Formula  Method  Remark  E_form [eV atom⁻¹]
glassy tin-germanium-arsenic-antimony (42 at.% Sn, 46 at.% Ge, 7 at.% As and 5 at.% Sb)  ML-r2SCAN+rVV10  a learned potential made the glass  0.16
amorphous Ti55P35Sb10 oxide  ML-r2SCAN+rVV10  a learned potential made the glass  -2.81
amorphous Sn53Ni26Zn21 oxide  ML-r2SCAN+rVV10  a learned potential made the glass  -1.69
glassy gallium-carbon (51 at.% Ga and 49 at.% C, mass density 2.310 g cm⁻³)  ML-r2SCAN+rVV10  a learned potential made the glass  0.31
glassy In23.6B7.9Hf5.5Mg2.4O60.6  ML-r2SCAN+rVV10  a learned potential made the glass  -2.31
glassy gallium-carbon-oxygen-hydrogen (24 at.% Ga, 35 at.% C, 13 at.% O and 28 at.% H, mass density 3.254 g cm⁻³)  ML-r2SCAN+rVV10  a learned potential made the glass  0.01
glassy Sn17.4Zn13.6Mg10.3O58.7  ML-r2SCAN+rVV10  a learned potential made the glass  -1.95
amorphous Ag88Zn6Al6 oxide  ML-r2SCAN+rVV10  a learned potential made the glass  -0.69
glassy Ge26.5Ca4.8P3.1O65.6  ML-r2SCAN+rVV10  a learned potential made the glass  -1.98
glassy gallium-selenium (11 at.% Ga and 89 at.% Se)  ML-r2SCAN+rVV10  a learned potential made the glass  -0.08
melt-quenched amorphous iron-tantalum-boron (70 at.% Fe, 11 at.% Ta and 19 at.% B)  ML-r2SCAN  a learned potential made the glass  0.03
glassy Hf16.4La11.8Al9.9O54.4N7.4  ML-r2SCAN+rVV10  a learned potential made the glass  -3.36
melt-quenched amorphous tungsten-molybdenum-iron-titanium (46 at.% W, 23 at.% Mo, 19 at.% Fe and 12 at.% Ti)  ML-r2SCAN  a learned potential made the glass  0.32
glassy Si25.8Ga9.1O65.2  ML-r2SCAN+rVV10  a learned potential made the glass  -2.70
glassy Te18.7Nb12.5O68.8  ML-r2SCAN+rVV10  a learned potential made the glass  -1.85
amorphous Te51Al30Zr19 oxide  ML-r2SCAN+rVV10  a learned potential made the glass  -2.14
glassy Ti18.1Ta9.2Zr4.5O68.2  ML-r2SCAN+rVV10  a learned potential made the glass  -3.26
glassy tin-selenium-sulfur (6 at.% Sn, 84 at.% Se and 10 at.% S)  ML-r2SCAN+rVV10  a learned potential made the glass  0.04
glassy Hf13.4Al13.1Y10.8O62.7  ML-r2SCAN+rVV10  a learned potential made the glass  -3.62
amorphous Hf47La30Cu23 oxide  ML-r2SCAN+rVV10  a learned potential made the glass  -3.34
glassy Si19.6Ge8.3B6.5O65.6  ML-r2SCAN+rVV10  a learned potential made the glass  -2.58
glassy hafnium-tellurium (29 at.% Hf and 71 at.% Te)  ML-r2SCAN+rVV10  a learned potential made the glass  -0.59
glassy antimony-selenium-sulfur (20 at.% Sb, 41 at.% Se and 39 at.% S)  ML-r2SCAN+rVV10  a learned potential made the glass  -0.01
glassy Y22.6Ti10Zr4.5O62.9  ML-r2SCAN+rVV10  a learned potential made the glass  -3.72